Machine-learning estimates, not calculations

crystal, system, theory, result
ZrO2, "vacancy-mediated Si_Zr (V_Zr partner) in charge state -4, tetragonal", ML-r2SCAN, activation energy for migration 3.26 eV
SiC, "W atom at an interstitial site in charge state +2, 4H", ML-predicted r2SCAN, kinetic barrier to long-range diffusion 2.71 eV